Pb₂TeBr₂ (space group C2/m, no. 12) by ML-HSEsol -> static permittivity 35.5
Sr2ScTi3O9 (space group Cmmm), neutral Ti vacancy, Ti-rich by ML-r²SCAN+U -> defect formation energy 3.65 eV
Y4Zn5Cu10Ir2Au3 (space group P3m1) by ML-r2SCAN -> predicted band gap 0.00 eV
ordered Sc₀.₂₅Ga₀.₇₅N (space group P-43m, no. 215), Ga interstitial (Gaᵢ) by ML-HSE06 (remark: further charges may be stable) -> transition level above valence band (+1/0) 3.31 eV
Dy₂CuAgO₆ (space group P-1, no. 2), (100) surface plane by ML-r²SCAN+rVV10 -> surface energy 1.12 J/m²
lithium cuprate (space group Immm, no. 71) by ML-r²SCAN+U and HSE06 -> static permittivity 7.1
Li4Cu2P6Pd6Pt10Rh9 (space group Im-3m) by ML-r2SCAN -> predicted band gap 0.00 eV
Cd3Se2Te (space group Cmmm) by ML-r2SCAN -> electronic permittivity by r2SCAN 9.2
Ni₂Cr₃S₈ (space group P-1, no. 2) by ML-r²SCAN+U -> predicted band gap 0.00 eV
V18Pd3Rh12Au (space group R-3m), neutral Pd vacancy, Pd-rich by ML-r2SCAN -> defect formation energy 2.06 eV
amorphous Al₀.₆₄Nb₀.₃₆O₁.₈₆ by ML-r2SCAN (remark: a learned potential made the glass) -> static dielectric constant 13.3
silver (space group Fm-3m, no. 225), Ga at infinite dilution by ML-r2SCAN -> heat of solution from its element -0.03 eV